Surrogate-model predictions

tetragonal MoO2(100)/Mg(10-10) interface
functional: ML-r2SCAN+rVV10
separation work: 2.4 J/m²

NiSb(0001)/Ta3N5(001) interface
functional: ML-r2SCAN+rVV10
remark: this method failed a lab check: work of separation
separation work: 2.5 J/m²